Properties predicted by machine learning for real and hypothetical materials.

| compound | symmetry | theory | mean electron mass [m_e] |
|---|---|---|---|
| Ge2N3H | Cmc21 | ML-HSE06 with spin-orbit coupling where it matters, over all directions | 0.33 |
| NiCdRb₂F₆ | Fm3̄m | ML-r2SCAN+U | 0.51 |
| CsMgI4 | C2/c | ML-r2SCAN+U | 3.3 |
| ScFrTl₂F₆ | Fm3̄m | ML-r2SCAN meta-GGA | 0.56 |